These calculated values have been blurred a little, so none is exact.

For F-43m HoAuSn(110) on R-3m Ba3V2O8(01-12) (remark: 4f levels left out), approximate r2SCAN+rVV10 with HSE06 band edges gives the conduction offset (film less substrate) as -0.94 eV.
With exchange and correlation described by approximate r2SCAN+rVV10 with HSE06 band edges, the conduction offset (film less substrate) for C2/m Al2O3(100) on Fd-3m MgAl2O4(100) is about -0.37 eV.
In this work, the conduction offset (film less substrate) for P21 Te2O5(100) on P41212 TeO2(100) at the approximate r2SCAN+rVV10 with HSE06 band edges level is about -1.59 eV.
The approximate r2SCAN+rVV10 with HSE06 band edges conduction offset (film less substrate) for the InGaSb2(100) [zincblende (110)]/ZnGeAs2(110) heterojunction is -0.7 eV.
If approximate r2SCAN+rVV10 with HSE06 band edges is used for F-43m GaAs(110) on R-3m AgInO2(01-12), the resulting conduction offset (film less substrate) is about 1.2 eV.
In approximate r2SCAN+rVV10 with HSE06 band edges, the conduction offset (film less substrate) associated with the ZnAl2Te4(100)/GaP(100) heterojunction is -0.3 eV.
Estimated conduction offset (film less substrate) for the LaP(100)/RbSmO2(0001) heterojunction (remark: 4f levels left out) (approximate r2SCAN+rVV10 with HSE06 band edges): -4.9 eV.
At the approximate r2SCAN+rVV10 with HSE06 band edges level, the conduction offset (film less substrate) for the cubic GaN(110)/Rb2P3(001) heterojunction is -1.52 eV.
With exchange and correlation described by approximate r2SCAN+rVV10 with HSE06 band edges, the conduction offset (film less substrate) for the Ge(110)/Sb2S3(100) heterojunction is about 0.90 eV.
For the conduction offset (film less substrate) for F-43m AlP(100) on Pnma Sb2Se3(100), the approximate r2SCAN+rVV10 with HSE06 band edges value is 1.7 eV.
We consider C2/c SrSiO3(10-1) on P-4m2 HgCdTe2(100) [zincblende (110)], for which the approximate r2SCAN+rVV10 with HSE06 band edges conduction offset (film less substrate) is about 2.76 eV.
With the approximate r2SCAN+rVV10 with HSE06 band edges functional, the conduction offset (film less substrate) for the cubic C(111)/LiNbO2(0001) heterojunction works out to 1.16 eV.
